Task: estimate the ML-RPBE result for the (010) surface of VMo14Zn [Cmmm].
Answer: adsorption energy of H by RPBE -0.69 eV

Task: estimate the ML-r2SCAN result for the (110) surface of CoGa [Pm-3m].
Answer: adsorption energy of F by r2SCAN -0.34 eV

Task: estimate the ML-RPBE result for the (100) surface of Nb3ZnH [P4_2/mmc].
Answer: adsorption energy of CO by RPBE -2.42 eV

Task: estimate the ML model of the study of adsorption in HSE06 (starting from r2SCAN's structures) result for the (001) surface of ZrTa2Bi [P4/nmm].
Answer: adsorption energy of H by HSE06 0.56 eV

Task: estimate the ML-r2SCAN result for the (010) surface of Rh8Zn5Li4 [Cmmm].
Answer: adsorption energy of N by r2SCAN -0.78 eV

Task: estimate the ML-BEEF-vdW, on RPBE's structures result for the (102) surface of BeZnTe2As4 [I-4].
Answer: adsorption energy of H by BEEF-vdW 0.13 eV

Q: What does ML-RPBE give for the (101) surface of Ba4RuSi [P4/nmm]?
A: The adsorption energy of O by RPBE is -2.14 eV.

Task: estimate the ML model of the study of adsorption in HSE06+D4 (starting from r2SCAN's structures) result for the (230) surface of Mg3NiPt2 [Cmmm].
Answer: adsorption energy of O by HSE06+D4 -0.71 eV

Q: What does an ML model of the study of adsorption in HSE06 (starting from r2SCAN+rVV10's structures) give for the (10-1) surface of AgCoGaTe3 [Pm]?
A: The adsorption energy of O by HSE06 is 1.58 eV.

Task: estimate the ML-RPBE result for the (013) surface of Sc7Au2S2 [Imm2].
Answer: adsorption energy of CH3 by RPBE -0.18 eV

Q: What does ML-RPBE give for the (105) surface of Mg5Rh2Ni [Immm]?
A: The adsorption energy of CO by RPBE is -1.59 eV.

Q: What does ML-RPBE give for the (310) surface of RuSiO4 [Cmcm]?
A: The adsorption energy of H by RPBE is -1.23 eV.

Q: What does an ML model of the study of adsorption in HSE06 (starting from r2SCAN's structures) give for the (10-13) surface of Nb2VNi3 [P6_3/mmc]?
A: The adsorption energy of N by HSE06 is -2.34 eV.

Task: estimate the ML-r2SCAN result for the (21-31) surface of Hf2Os3Al [R-3m].
Answer: adsorption energy of H by r2SCAN -0.92 eV

Task: estimate the ML model of the study of adsorption in HSE06+D4 (starting from r2SCAN's structures) result for the (100) surface of Zn2AlPTe2 [Cmc21].
Answer: adsorption energy of H by HSE06+D4 1.34 eV

Task: estimate the ML-RPBE result for the (201) surface of Ti2TaSi2 [P4/mbm].
Answer: adsorption energy of H by RPBE -1.08 eV

Q: What does ML-RPBE give for the (211) surface of LaSbO4 [I41/a]?
A: The adsorption energy of H by RPBE is -0.57 eV.

Task: estimate the ML-r2SCAN result for the (001) surface of LiRhGe [P4/nmm].
Answer: adsorption energy of H by r2SCAN 0.03 eV

Task: estimate the ML model of the study of adsorption in HSE06 (starting from r2SCAN's structures) result for the (010) surface of PbMg2O4 [Pbam].
Answer: adsorption energy of H by HSE06 -1.52 eV

Task: estimate the ML-RPBE result for the (001) surface of Ce4In3O7 [Immm].
Answer: adsorption energy of H by RPBE -0.06 eV

Task: estimate the ML-RPBE result for the (102) surface of Sc4Mg3Hf [P4/mmm].
Answer: adsorption energy of H by RPBE -0.97 eV

Q: What does ML-r2SCAN give for the (001) surface of AcNb4O6 [P4/mmm]?
A: The adsorption energy of H by r2SCAN is -0.38 eV.

Task: estimate the ML-RPBE result for the (11-23) surface of LuHf2TiAl4 [R-3m].
Answer: adsorption energy of S by RPBE -2.97 eV

Task: estimate the ML model of the study of adsorption in HSE06+D4 (starting from r2SCAN's structures) result for the (100) surface of NbAs2 [Pnnm].
Answer: adsorption energy of F by HSE06+D4 -1.03 eV